{"compound": "AlCdSbTe", "space_group": "R3m", "method": "ML-HSE06", "remark": "without LO-TO splitting", "highest zone-center phonon [cm⁻¹]": 310}
{"compound": "CuY3Eu3As5", "space_group": "C2/m", "method": "ML-r2SCAN+rVV10", "formation energy [eV per atom]": -1.46}
{"compound": "monolayer BiOI on VTe2", "method": "ML-r2SCAN+rVV10 with HSE06 band edges", "remark": "this method failed a lab check", "electron barrier [eV]": 0.05}
{"compound": "La2H2Se3O(100) slab", "space_group": "P-1", "system": "from the bulk band edges", "method": "ML-HSE06", "ionization energy [eV]": 5.35}
{"compound": "RuO2 contact on c-BN(110)", "method": "ML-r2SCAN with HSE06 band edges", "remark": "this method failed a lab check", "electron barrier [eV]": 4.43}
{"compound": "β-AlGaO3/β-(In0.125Ga0.875)2O3, coherently strained to (010)-oriented β-AlGaO3", "method": "an ML model of a dielectric-dependent hybrid + SOC", "remark": "this method failed a lab check", "electron barrier from the first layer into the second [eV]": -1.45}
{"compound": "ZnSc2O(0001) slab", "space_group": "R-3m", "method": "ML-r2SCAN", "surface energy [J/m²]": 1.35}
{"compound": "AgCa3TeO6F(10-1) slab", "space_group": "P2_1/m", "method": "ML-r2SCAN", "ionization energy [eV]": 4.51}